Surrogate-model predictions

With estimated r2SCAN+rVV10, we obtain for CoSi (110) deposited on K2Pt (110) (remark: this method failed a lab check: work of separation) an ideal work of separation (W_sep) of 1.6 J m⁻².